Properties predicted by machine learning (not calculations)

Crystal & Space group & System & Method & Remark & Result \\
\hline
1L-SnSe$_2$/Ir (100) interface & - & - & ML-r2SCAN+rVV10 with HSE06 band edges & this method failed a lab check & φ$_{Bn}$ 0.27 eV \\
a-Se$_{0.33}$Sb$_{0.32}$Te$_{0.22}$S$_{0.13}$ & - & - & ML-r2SCAN+rVV10 & a learned potential made the glass & tensile modulus 20.1 GPa \\
hexagonal CsFe$_2$H$_2$ & P6/mmm & - & ML-r2SCAN & - & electrical resistivity at 300 K 50 μΩ cm \\
monoclinic NaCd$_3$InSi$_4$F$_{24}$ & P2 & - & ML-r2SCAN & - & electron effective mass m* 1.10 m_0 \\
orthorhombic CsHgMoS$_3$ & Cmce & - & ML-r2SCAN and r2SCAN+rVV10 & - & static dielectric constant κ 9.9 \\
Ge/In$_{0.25}$Al$_{0.5625}$Ga$_{0.1875}$As$_{0.75}$P$_{0.25}$ heterojunction (substrate: InSb(001)) & - & - & ML-HSE06+SOC & this method failed a lab check & valence-band offset (Ge minus In$_{0.25}$Al$_{0.5625}$Ga$_{0.1875}$As$_{0.75}$P$_{0.25}$) 0.75 eV \\
rhombohedral Ba$_3$P$_2$O$_8$ (0001) deposited on HfO$_2$ (010) (Pbca) & - & - & ML-r2SCAN+rVV10 with HSE06 band edges & - & valence-band offset (Ba$_3$P$_2$O$_8$ minus HfO$_2$) 0.68 eV \\
β-Al1.5In0.5O3/β-Al0.5Ga1.5O3 on β-AlIn0.25Ga0.75O3(−201) & - & - & an ML model of a dielectric-dependent hybrid+SOC & this method failed a lab check & valence-band offset (β-Al$_{1.5}$In$_{0.5}$O$_3$ minus β-Al$_{0.5}$Ga$_{1.5}$O$_3$) 0.00 eV \\
cubic Rh & Fm-3m & isolated Ir solute atom & ML-r2SCAN & - & solution energy relative to the elemental solute -0.02 eV \\
hexagonal Ca$_3$SbSmO$_3$ & P6$_3$/mmc & - & ML-r2SCAN & - & electron effective mass m* 0.84 m_0 \\
tetragonal SrCo$_2$C$_2$ & I4/mmm & - & ML-HSE06 & - & estimated band gap 0.00 eV \\
LiCuIn2S4 & I-42m & (103) surface, from the bulk band edges & ML-r2SCAN & - & ionisation energy 5.35 eV \\